Estimates from a network trained on simulations for real and hypothetical materials.

Task: estimate the ML-DFT-r2SCAN result for a (321)-oriented surface of tetragonal Zr2Pd (I4/mcm).
Answer: E_surf 1.83 J m-2

Task: estimate the ML-r²SCAN+rVV10 result for the NbS2–ML ZrS3 interface.
Answer: Wad (unrelaxed) 0.28 J m-2

Task: estimate the ML-DFT-r2SCAN result for a largely disordered Lu3Nb electrode on amorphous HfO2, with 4.5 O/nm² at the interface (remark: a learned potential made the glass; this method failed a lab check).
Answer: Φm,eff 3.38 eV

Q: What does ML-r²SCAN+rVV10 give for the Tl(0001)–ML arsenene interface?
A: The Wad (unrelaxed) is 0.48 J m-2.

Task: estimate the ML-DFT-r2SCAN result for tetragonal Mn2Cr2Ga2CoRh (P4mm).
Answer: bulk elastic modulus 129 GPa

Q: What does ML-r²SCAN+rVV10 give for monoclinic Y4BiAs2Se (P2/m)?
A: The modulus of rigidity (G) is 51 GPa.

Task: estimate the ML-r²SCAN+rVV10 result for fcc Al(100) on a rhombohedral LiTaO3(11-20) substrate (remark: this method failed a lab check).
Answer: work of separation 1.22 J m-2

Task: estimate the ML-r²SCAN+rVV10 result for the Zr5P2S4 homobilayer (remark: this method failed a lab check).
Answer: work of separation 0.374 J m-2

Q: What does ML-DFT-r2SCAN give for orthorhombic Mo2FePt3 (Cmmm)?
A: The bulk elastic modulus is 260 GPa.

Q: What does ML-r²SCAN+rVV10 give for the TaN(110)–ML MoSSe (Se side down) interface?
A: The Wad (unrelaxed) is 1.36 J m-2.

Q: What does ML-HSE06 + SOC give for the interface of In0.5Al0.375Ga0.125As with Al0.6875Ga0.3125As0.25Sb0.75, pseudomorphic on InP(001) (remark: this method failed a lab check)?
A: The valence band step from Al0.6875Ga0.3125As0.25Sb0.75 to In0.5Al0.375Ga0.125As is -0.59 eV.

Task: estimate the ML-r²SCAN+U result for orthorhombic Ca8NbMo15O32 (Pmmn).
Answer: modulus of rigidity (G) 42.2 GPa

Q: What does ML-DFT-r2SCAN give for orthorhombic ZrNbW14 (Cmmm)?
A: The predicted band-gap energy is 0.00 eV.

Q: What does ML-DFT-r2SCAN give for cubic IrPtWMg (F-43m)?
A: The modulus of rigidity (G) is 64 GPa.

Task: estimate the ML-r²SCAN+rVV10 result for amorphous TaHfOx (Ta:Hf = 66:34) (remark: a learned potential made the glass).
Answer: E-modulus 106 GPa

Q: What does ML-r²SCAN+rVV10 with HSE06 band edges give for Mo(110)/LiTaO3(10−10)?
A: The Ec − EF at the interface is 0.98 eV.

Q: What does ML-DFT-r2SCAN give for a crystalline Pd3V electrode on amorphous Al2O3 (remark: a learned potential made the glass)?
A: The W_sep (unrelaxed) is 1.81 J m-2.

Task: estimate the ML-DFT-r2SCAN result for a (111)-oriented surface of orthorhombic Sc2MgAs (Cmcm).
Answer: work function 3.48 eV

Q: What does ML-r²SCAN+rVV10 give for hexagonal K2NaP (P6_3/mmc)?
A: The predicted band-gap energy is 0.82 eV.

Q: What does ML-DFT-HSE06 give for Se3H3CdNaO6 (P213)?
A: The ε_inf is 2.96.

Q: What does ML-DFT-r2SCAN give for tetragonal Ba5GaBi2 (I4/mcm)?
A: The plasma energy ħω_p is 0.86 eV.

Task: estimate the ML-r²SCAN+rVV10 result for amorphous MgKAlOx (Mg:K:Al = 61:24:15) (remark: a learned potential made the glass).
Answer: formation energy per atom -2.71 eV atom⁻¹

Task: estimate the ML-DFT-r2SCAN result for tetragonal Ba2V3Tc6WN16 (P4mm).
Answer: predicted band-gap energy 0.00 eV

Q: What does ML-r²SCAN with HSE06 band edges give for C on B's site in CaFe2O(BO3)2 (R-3c) (remark: further charges may be stable)?
A: The (0/+) defect level above the top of the valence band is 3.08 eV.

Task: estimate the ML-DFT-r2SCAN result for the (111) surface of MgZr2Au (P4/mmm).
Answer: work function 3.97 eV

Q: What does ML-DFT-HSE06 give for monoclinic Na2ZnCoO4 (P2/c)?
A: The ε_inf is 4.82.

Q: What does ML-r²SCAN with HSE06's shift give for amorphous Ge–As–Te (10 at.% Ge, 34 at.% As and 56 at.% Te) (remark: a learned potential made the glass; this method failed a lab check)?
A: The predicted optical band gap Eg from the Tauc plot is 0.71 eV.

Task: estimate the ML-DFT-r2SCAN result for Lu4V2O11 (P213).
Answer: low-frequency dielectric constant 13.4

Task: estimate the ML-DFT-r2SCAN result for amorphous Hf88Mo12 oxide (remark: a learned potential made the glass).
Answer: εs 18.7

Task: estimate the ML-r²SCAN+rVV10 result for tetragonal AuAg5Te8 (P-42m).
Answer: ΔHf 0.03 eV atom⁻¹

Task: estimate the ML-r²SCAN with HSE06's shift result for amorphous Si81Mg19 oxide (remark: a learned potential made the glass; this method failed a lab check).
Answer: predicted optical band gap Eg from the Tauc plot 6.70 eV

Q: What does ML-r²SCAN+rVV10 give for Y(0001)/PbF2(111) (remark: this method failed a lab check)?
A: The work of separation is 2.67 J m-2.